Within ML-DFT (r2SCAN), the (01-12) facet of Ag1 F6 Li3 Rb2 [#166] is found to have an ionization potential (IP) of 4.4 eV.
Na2 Pa1 Sn1 Te4 [#10] was studied in ML-r²SCAN+rVV10, where its mh equals 1.1 m_0.